Values estimated by a neural network (not simulated directly).

When R3m Ga3PO7(11-20) on P21/m ZrS3(001) is calculated with ML-r²SCAN+rVV10 (remark: this method failed a lab check), the work of separation is 0.47 J/m². We ran ML-r²SCAN+rVV10 on PtAs2 (100)/AlGaAs2 (100) [zincblende (110)] (remark: this method failed a lab check) and found that its work of separation is 1.39 J/m². When Al (100)/LaSe (100) is calculated with ML-r²SCAN+rVV10 (remark: this method failed a lab check), the work of separation is 1.38 J/m². When NbB (001)/ZrN (100), coincidence cell 2 is calculated with ML-r²SCAN+rVV10 (remark: this method failed a lab check), the work of separation is 3.05 J/m². We ran ML-r²SCAN+rVV10 on Cu3Al (001)/CaGa2As2 (10-14) (remark: this method failed a lab check) and found that its work of separation is 1.36 J/m². When Fm-3m LaN(100) on Fd-3m Si(100), fit 2 is calculated with ML-r²SCAN+rVV10 (remark: this method failed a lab check), the work of separation is 1.80 J/m². We ran ML-r²SCAN+rVV10 on SrAu2O4 (100)/Bi12GeO20 (100) (remark: this method failed a lab check) and found that its work of separation is 1.44 J/m². When LiF (100)/Mg2Sn (111) is calculated with ML-r²SCAN+rVV10 (remark: this method failed a lab check), the work of separation is 0.36 J/m². When TiB (101)/V6Si5 (010) is calculated with ML-r²SCAN+rVV10 (remark: this method failed a lab check), the work of separation is 4.64 J/m². We ran ML-r²SCAN+rVV10 on Ni3Sn4 (001)/Ta5N6 (0001) (remark: this method failed a lab check) and found that its work of separation is 2.39 J/m². We ran ML-r²SCAN+rVV10 on I-42m Cu2HgGeS4(103) on Fm-3m Xe(110) (remark: this method failed a lab check) and found that its work of separation is 0.14 J/m². When SiGe (110)/Ge (100) is calculated with ML-r²SCAN+rVV10 (remark: this method failed a lab check), the work of separation is 2.03 J/m². When Mo2C (101)/FeP2 (001) is calculated with ML-r²SCAN+rVV10 (remark: this method failed a lab check), the work of separation is 4.09 J/m². We ran ML-r²SCAN+rVV10 on TaO2 (100)/ZrRu (110) (remark: this method failed a lab check) and found that its work of separation is 2.80 J/m². When R-3m KLaTe2(10-14) on Fm-3m VN(100) is calculated with ML-r²SCAN+rVV10 (remark: this method failed a lab check), the work of separation is 0.72 J/m². We ran ML-r²SCAN+rVV10 on Pd (111)/AgAlSe2 (101), coincidence cell 2 (remark: this method failed a lab check) and found that its work of separation is 1.81 J/m². We ran ML-r²SCAN+rVV10 on Sc2C (0001)/Li2AgSb (100) (remark: this method failed a lab check) and found that its work of separation is 1.78 J/m². When YbPd (110)/Ti5Si3 (10-10) is calculated with ML-r²SCAN+rVV10 (remark: this method failed a lab check), the work of separation is 2.95 J/m². When TmAu (110)/AlN (10-10) is calculated with ML-r²SCAN+rVV10 (remark: this method failed a lab check), the work of separation is 2.29 J/m². When Ag (111)/SrZrN2 (10-14) is calculated with ML-r²SCAN+rVV10 (remark: this method failed a lab check), the work of separation is 1.05 J/m². When BaPd (010)/Ag4SiO4 (110) is calculated with ML-r²SCAN+rVV10 (remark: this method failed a lab check), the work of separation is 2.19 J/m². We ran ML-r²SCAN+rVV10 on Im-3m Ta(110) on P63/m Si3N4(10-10) (remark: this method failed a lab check) and found that its work of separation is 3.60 J/m². We ran ML-r²SCAN+rVV10 on Re (0001)/Zr (0001), coincidence cell 4 (remark: this method failed a lab check) and found that its work of separation is 4.84 J/m². We ran ML-r²SCAN+rVV10 on NaBr (100)/Y2SiO5 (20-1) (remark: this method failed a lab check) and found that its work of separation is 0.59 J/m².